Surrogate-model predictions

Task: estimate the ML-predicted r2SCAN result for N-site Cr with an adjacent N vacancy in ZrN (rock-salt).
Answer: migration barrier 4.26 eV

Q: What does ML-HSE06 give for the Fe_Ge–V_Ge complex, q = +1 in germanium?
A: The activation energy for migration is 0.91 eV.

Task: estimate the surrogate r2SCAN result for vacancy-assisted B on Ni sites (with V_Ni) in Ni (Fm-3m) (fcc).
Answer: migration barrier 1.08 eV

Task: estimate the ML-r2SCAN result for the interstitial Zn atom carrying total charge +2 in diamond.
Answer: energy barrier for diffusion (excluding formation) 1.24 eV

Task: estimate the ML-predicted HSE06 result for Ti in interstitial configuration with charge +4 in wurtzite AlN.
Answer: hopping barrier for long-range diffusion 2.23 eV

Q: What does ML-r2SCAN give for interstitial Te atoms, q = -2 in ZrO2 (tetragonal)?
A: The diffusion barrier is 1.3 eV.

Task: estimate the ML-estimated r2SCAN result for mobile interstitial Ti [-1] in Si (diamond-cubic).
Answer: migration energy 1.79 eV

Q: What does surrogate r2SCAN give for Sr substituting Ge and migrating via a Ge vacancy [-6] in rutile GeO2?
A: The energy barrier for diffusion (excluding formation) is 2.6 eV.